Neither calculated nor measured, every value below is a machine-learned model's estimate of what the named method would find. Some random noise has been added.

Our estimated r2SCAN meta-GGA estimate of the interface segregation energy (lowest-energy interface site minus semiconductor bulk site) for one antimony atom in place of a host Si atom where Mg meets Si(100) (remark: an idealized interface) is about -1.08 eV.
For the E_bind (positive means attraction) for neutral defects for substitutional Si on the O site adjacent to H at an interstitial site in tetragonal strontium titanium trioxide (I4/mcm, No. 140), the estimated HSE06 hybrid DFT value is 2.0 eV.
Note that the estimated HSE06 hybrid DFT binding energy (positive if they attract) (between neutral defects) for a Sr substitutional on Si adjacent to a Sr substitutional on Ge in zincblende SiGe (F-43m, #216, an ordered alloy) is 2.35 eV.
If you need the E_bind for neutral defects (positive if bound) for a complex of a substitutional Nb impurity at the W site and a substitutional Ru impurity at the W site in 2H-tungsten disulfide, estimated HSE06 hybrid DFT gives about 0.76 eV.
With exchange and correlation described by estimated r2SCAN meta-GGA, the best-site segregation energy (interface minus semiconductor interior) for nitrogen at a site normally held by Si in the interfacial region of Zn/Si(100) (remark: an idealized interface) is -2.3 eV.
Estimated r2SCAN meta-GGA relaxed work of separation (cost per unit area of detaching the film, with the impurity on the more favourable face) for TiN(001) on CrB-type VB(111) with 6.7e14 atoms/cm² of chromium where the two meet (remark: not checked against measurements): 1.9 J/m2.
The interstitial-to-cluster binding energy for the defect in α-Ge made by adding an extra palladium atom between lattice sites to a complex of one vacancy and two Be on adjoining lattice sites (remark: all defects neutral), according to estimated HSE06 hybrid DFT, is 3.27 eV.
When gallium substituting for Si at the plane of contact between ZrSi and Si(110) (remark: an idealized interface) is treated with estimated r2SCAN meta-GGA, the segregation energy (negative when the best interface site is more stable than a site inside the semiconductor) is about -1.19 eV.
